Crystal & Space group & System & Theory & Result \\
\hline
Ba4Ti3O10 & I4/mmm & - & ML-r2SCAN with spin–orbit coupling & spin-orbit-induced spin splitting in the valence band 0.00 meV \\
NaK7I8 & Fm-3m & - & ML-r2SCAN meta-GGA & cohesive energy E$_c$ 2.75 eV per atom \\
Si$_3$Sb$_8$Rh$_3$Se$_3$ & I4/mmm & - & ML-r2SCAN+rVV10 & electronic density of states at the Fermi level N(E$_F$) 0.259 per eV per atom \\
SiAuSn4 & P4/mmm & - & ML-r2SCAN meta-GGA & 33 component of the elastic stiffness tensor in Voigt notation 92 GPa \\
Ca$_3$Ni$_6$Bi$_4$Ir$_3$Pd$_4$ & P1 & - & ML-r2SCAN meta-GGA & relative change in magnetic moment per unit volumetric strain, (dM/M)/(dV/V) 3.20 \\
ordered SrTe$_{0.2}$S$_{0.8}$ & Immm & - & ML-r2SCAN meta-GGA & r2SCAN E$_g$ w/o SOC 2.22 eV \\
Sr$_{10}$As$_{10}$Se$_{11}$S$_6$ & P4mm & at 300 K & ML-r2SCAN meta-GGA & median speed of heat-carrying phonons 1.85 km s⁻¹ \\
Y2VNi3 & R-3m & - & ML-r2SCAN meta-GGA & sound velocity v$_T$ (shear mode) 2.55 km s⁻¹ \\